Compound  Symmetry  Functional  Remark  Highest zone-center phonon frequency [cm-1]
monoclinic MnO3Sr  C2/c, #15  ML-r2SCAN+U  without LO-TO splitting  771
monoclinic cadmium indium selenide  C2/m, #12  ML-r2SCAN+rVV10  without LO-TO splitting  219
orthorhombic CdMgS3Zn  Fdd2, #43  ML-r2SCAN+rVV10  without LO-TO splitting  366
ScNbO4  P2/c  ML-r2SCAN meta-GGA  without LO-TO splitting  809